Ho6WN2 in Cc, monoclinic / ML-r2SCAN+rVV10 / ωp 1.38 eV
amorphous In84Hf16 oxide / ML-r2SCAN+rVV10 (remark: a learned potential made the glass) / Young's modulus (Y) 113 GPa
BaPdIn in Pnma, orthorhombic, neutral Pd monovacancy, Pd-rich / ML-r²SCAN / E_form 1.36 eV
interface between Na(110) and Al-terminated LiAlO2(101) / ML-r2SCAN+rVV10 (remark: this method failed a lab check) / reversible work per unit area to separate the interface into two free surfaces 1.14 J/m2
bilayer HfMnTe / ML-r2SCAN+rVV10 (remark: this method failed a lab check) / energy per unit area required to separate the layers 0.417 J/m2
BaIn2Te2S2 in C2, monoclinic, Eu on the Te site / ML-r2SCAN with HSE06 band edges (remark: further charges may be stable) / acceptor level (-1/0) above Ev 1.58 eV
Na5CuZr2F15 in Cmcm, orthorhombic / ML-HSE / estimated energy band gap 4.99 eV
fcc elemental silver, dilute Mn impurity / ML-r²SCAN / solution energy referenced to the solute's elemental chemical potential 0.21 eV
rubidium bromide in Cmcm, orthorhombic / ML-r2SCAN and r2SCAN+rVV10 / clamped-ion dielectric permittivity ε(∞) 2.57
In0.75Al0.25As0.625P0.375–AlxGa1−xSb (x = 0.6875) heterointerface grown on In0.9375Ga0.0625P(110) / ML-HSE06 + spin-orbit coupling (remark: this method failed a lab check) / ΔEc (Al0.6875Ga0.3125Sb relative to In0.75Al0.25As0.625P0.375) 0.35 eV
a-Y0.91Zn0.09O1.455 / ML-r2SCAN with HSE06's shift (remark: a learned potential made the glass; this method failed a lab check) / estimated optical band gap (Tauc) 4.89 eV
a-Ga0.19Ge0.22As0.5Se0.09 / ML-HSE (remark: a learned potential made the glass) / estimated band gap (tail states excluded) 1.79 eV
Pr2Mn2Cd5B4W in P2/m, monoclinic / ML-r²SCAN (remark: 4f levels left out) / estimated energy band gap 0.00 eV
GaCo4Ni2Ru in P4/mmm, (112) surface / ML-r²SCAN / surface energy per unit area 2.09 J/m2
amorphous Bi39Ca29Si20Se12 oxide / ML-r2SCAN with HSE06's shift (remark: a learned potential made the glass; this method failed a lab check) / estimated optical band gap (Tauc) 3.86 eV
Cs3Ag2At2Cl3 in I4/mmm, tetragonal / ML-r2SCAN+rVV10 / me* 0.34 mₑ
a-In0.67Mg0.33O1.335 / ML-r2SCAN+rVV10 (remark: a learned potential made the glass) / Young's modulus (Y) 114 GPa
Ca2BSbO6 in P2_1/c, monoclinic, temperature: 300 / ML-r²SCAN / isotopically pure average lattice thermal conductivity at 300 K (r2SCAN, BTE) 6.4 W/mK
NiO2 in P-3m1, interstitial Zn / ML-HSE (remark: further charges may be stable) / donor level (0/+1) above Ev 1.97 eV
bilayer AuRuTe4 / ML-r2SCAN+rVV10 (remark: this method failed a lab check) / energy per unit area required to separate the layers 0.628 J/m2
ZnxCd1−xSe (x = 0.375)–Si1−xGex (x = 0.28125) heterointerface grown on GaSb(110) / ML-HSE06 + spin-orbit coupling (remark: this method failed a lab check) / ΔEv (Zn0.375Cd0.625Se relative to Si0.71875Ge0.28125) -1.12 eV
AlP3 in R-3m, rhombohedral, (10-17) facet / ML-r²SCAN / work function Φ 5.11 eV
Ba3(BO3)P in P6_3/mmc, hexagonal, O on the P site / ML-DD-RSH-CAM (remark: further charges may be stable) / acceptor level (-1/0) above Ev 2.36 eV
Ca2Ti3O8 in P4_332, cubic, Ca_i migration, ion charge: 2, path: the easiest / ML-HSE06 on a learned potential's paths / diffusion energy barrier 1.41 eV
NbSi2 on AlGaN2(000-1) / ML-r2SCAN with HSE06 band edges (remark: this method failed a lab check) / n-type barrier height 0.92 eV
BaSrY2S5 in Pnnm, orthorhombic / ML-r²SCAN / clamped-ion dielectric permittivity ε(∞) 5.30
KRa2NaTi2Nb2O12 in Fdd2 / ML-r2SCAN+U, with HSE06's ε∞ / total (electronic + ionic) dielectric constant 82
Zn3Ag5IrPt2Rh in Pmm2, orthorhombic / ML-r²SCAN / heat of formation -0.15 eV atom⁻¹
BaScAuTe2S in Cmcm, orthorhombic / ML-HSE / estimated energy band gap 1.02 eV
amorphous Hf49Mg30Al12Cu9 oxide / ML-r2SCAN with HSE06's shift (remark: a learned potential made the glass; this method failed a lab check) / estimated optical band gap (Tauc) 4.78 eV
nickel containing dissolved silicon at 400 kelvin / ML-r²SCAN / free energy of grain boundary segregation -0.43 eV
a-In0.13Si0.04Se0.83 / ML-r2SCAN+rVV10 (remark: a learned potential made the glass) / Young's modulus (Y) 17.2 GPa